Machine-learning estimates for known or invented materials (not calculations).

compound	symmetry	system	method	remark	result
Mo₅Hf₁₁N₁₆	I4mm, no. 107	-	ML-PBEsol	-	estimated band gap 0.0 eV
CuGaTeO	Cc	N on Te's site	ML-r²SCAN with HSE06 band edges	further charges may be stable	(0/1-) charge transition level above the VBM 0.0 eV